Surrogate-model predictions

With estimated r2SCAN+rVV10, we obtain for ScTaO₄(110) [P2/c] covered by Ar(110) [Fm3̄m] a work of separation W_sep of 0.2 J m-2.
With estimated r2SCAN+rVV10, we obtain for Pd₂B(101) [Pnnm] covered by Pt₃Ge(112) [I4/mcm] a work of separation W_sep of 3.1 J m-2.
With estimated r2SCAN+rVV10, we obtain for NdPO₄(010) [P2₁/c] covered by Be(101̄1) [P6₃/mmc] (remark: this method failed a lab check: work of separation) a work of separation W_sep of 0.7 J m-2.
Calculations on MoO₂(101) [P4₂/mnm] covered by Pt₂Si₃(0001) [P6₃/mmc] with estimated r2SCAN+rVV10 yield a work of separation W_sep of 2.4 J m-2.
With estimated r2SCAN+rVV10, we obtain for TaS₃(101̄) [P2₁/m] covered by Hf₃Si₂(110) [P4/mbm] a work of separation W_sep of 3.2 J m-2.
Calculations on RbNdS₂(0001) [R3̄m] covered by Cu₂CdSiS₄(010) [Pmn2₁] with estimated r2SCAN+rVV10 yield a work of separation W_sep of 0.3 J m-2.
Calculations on MnPt(101) [P4/mmm] covered by Ti(101̄0) [P6₃/mmc] with estimated r2SCAN+rVV10 yield a work of separation W_sep of 4.5 J m-2.
With estimated r2SCAN+rVV10, we obtain for Pm-3m TiRe(111) on Fddd TiSi2(010) a work of separation W_sep of 5.1 J m-2.